orthorhombic strontium thiogallate (SrGa₂S₄) (Ama2, orthorhombic), (100) slab / ML-r2SCAN / ionization potential 5.41 eV
cubic Fr₂NaInCl₆(111) surface (Fm3̄m, cubic) / ML-r2SCAN / ionization potential 6.06 eV
triclinic NaK₄LaIr₂O₁₂(100) surface (P1̄, triclinic) / ML-r2SCAN / ionization potential 4.27 eV
trigonal RbLi₃Te₂(0001) surface (P3̄m1, trigonal) / ML-r2SCAN / ionization potential 2.31 eV
monoclinic SrHfV₂MoO₁₁(201) surface (Cc, monoclinic) / ML-r2SCAN / ionization potential 7.52 eV
triclinic La₇Be₃In₇CO₂₂(101̄) surface (P1, triclinic) / ML-r2SCAN / ionization potential 4.69 eV
orthorhombic AgCdInSe₃(011) surface (C222₁, orthorhombic) / ML-r2SCAN / ionization potential 5.81 eV
rhombohedral aluminum fluoride (AlF₃) (R3̄c, rhombohedral), (112̄3) slab / ML-r2SCAN / ionization potential 9.96 eV
trigonal GaAsS₃(0001) surface (P3̄1m, trigonal) / ML-r2SCAN+rVV10 / ionization potential 5.90 eV
Sr3AsP (Pnma), (100) surface / ML-r2SCAN / ionization potential 2.57 eV
monoclinic zinc thiogallate (ZnGa₂S₄) (C2/m, monoclinic), (001) slab / ML-r2SCAN+rVV10 / ionization potential 6.11 eV
CdC2O4 (P21/c), (110) surface / ML-r2SCAN+U / ionization potential 7.27 eV